Surrogate-model predictions

We ran ML-r2SCAN+rVV10 on TlBr(110) [Pm3̄m] grown on BaMg₂P₂(0001) [P3̄m1] and found that its work of separation is 0.64 J/m^2.